Estimates for ideal, clean interfaces

Compound; Theory; Remark; Work of separation [J/m²]
indium tantalate (010) [P2/c] covered by chromia(01-12) [R-3c]; ML-r2SCAN+rVV10; -; 2
P-3m1 PtTe2(0001) on P4/mmm BaNb7O9(001); ML-r2SCAN+rVV10; -; 0.8
CdZnTe2(001) [P-4m2] [zincblende (100)] covered by cesium hydride (100) [Fm-3m]; ML-r2SCAN+rVV10; -; 0.8
rhenium(0001)/lead tungstate (001) stack; ML-r2SCAN+rVV10; this method failed a lab check: a work of adhesion's change between two substrates; 1
P-62m Pd2Ge(11-21) on P63/mmc Ti3Al(0001); ML-r2SCAN+rVV10; -; 3.8
I-42d SiO2(001) on Fm-3m PbS(100); ML-r2SCAN+rVV10; -; 1.3
cesium fluoride (100) [Fm-3m] covered by Bi2Te2S(0001) [R-3m]; ML-r2SCAN+rVV10; -; 0.2
bismuth oxyiodide (001) [P4/nmm] covered by TaIr3(100) [Pm-3m]; ML-r2SCAN+rVV10; this method failed a lab check: work of separation; 1.1
InGaP2(001) [P-4m2] [zincblende (100)] covered by vanadium dihydride (110) [Fm-3m]; ML-r2SCAN+rVV10; this method failed a lab check: work of separation; 1.8
P-3m1 MgBr2(0001) on F-43m BeTe(111)B; ML-r2SCAN+rVV10; -; 0.2
bismuth metasilicate (110) [Cmc21] covered by rhenium(10-10) [P63/mmc]; ML-r2SCAN+rVV10; this method failed a lab check: work of separation; 2
HfW2(100) [Fd-3m] covered by chromium dioxide (101) [P42/mnm]; ML-r2SCAN+rVV10; -; 4.3
tantalum diarsenide (20-1) [C2/m] covered by Sc5Ge3(0001) [P63/mcm]; ML-r2SCAN+rVV10; -; 2.5
silver(111)/Si-terminated pentatungsten trisilicide (110) stack; ML-r2SCAN+rVV10; this method has passed no lab check, and failed one on pairs that react; 2.1
silver(111) [Fm-3m] covered by Hf2Ge(211) [I4/mcm]; ML-r2SCAN+rVV10; -; 2.5
Fm-3m GeTe(111) on F-43m CdSe(111)A; ML-r2SCAN+rVV10; -; 0.6
rhenium(0001)/TiAl-terminated Ti3AlN(111) stack; ML-r2SCAN+rVV10; this method has passed no lab check, and failed one on pairs that react; 5.2
potassium aurate (010) [Pmmm] covered by barium magnesium fluoride (010) [Cmc21]; ML-r2SCAN+rVV10; -; 0.3
PtCoO2(0001) [R-3m] covered by YIr2(110) [Fd-3m]; ML-r2SCAN+rVV10; -; 5.2
zinc thiogallate (100) [I-4] covered by NdZn(110) [Pm-3m]; ML-r2SCAN+rVV10; this method failed a lab check: work of separation; 1.5
Pbam Ru5Si3(110) on Pm-3m NiAl(110); ML-r2SCAN+rVV10; -; 4.1
iron diarsenide (010) [Pnnm] covered by YAg(111) [Pm-3m]; ML-r2SCAN+rVV10; this method failed a lab check: work of separation; 3
thorium tetrachloride (101) [I41/amd] covered by lithium(111) [Im-3m]; ML-r2SCAN+rVV10; this method failed a lab check: work of separation; 0.7
beryllium oxide (10-10) [P63mc] covered by vanadium phosphide (10-10) [P63/mmc]; ML-r2SCAN+rVV10; this method failed a lab check: work of separation; 0.4
ZrCoBi(100) [F-43m] covered by tungsten carbide (10-10) [P-6m2]; ML-r2SCAN+rVV10; this method failed a lab check: work of separation; 3.5
C2/m Hf2Te(001) on P21/c LaTaO4(001); ML-r2SCAN+rVV10; this method failed a lab check: work of separation; 1
Th2N2Te(101) [I4/mmm] covered by strontium fluoride (111) [Fm-3m]; ML-r2SCAN+rVV10; -; 0.5
lithium antimonide (100) [Fm-3m] covered by calcium oxide (100) [Fm-3m]; ML-r2SCAN+rVV10; -; 0.9
AgMg(110)/C49-structured titanium disilicide (111) stack; ML-r2SCAN+rVV10; this method has passed no lab check, and failed one on pairs that react; 1.8
KYS2(10-14) [R-3m] covered by lanthanum copper oxyselenide (100) [P4/nmm]; ML-r2SCAN+rVV10; -; 1
rubidium iodate (11-20) [R3m] covered by Si3Ge(112) [P-4m2] [diamond structure (110)]; ML-r2SCAN+rVV10; -; 1.3
I4/mmm In(101) on R-3m Bi2Te2Se(0001); ML-r2SCAN+rVV10; this method failed a lab check: work of separation; 0.4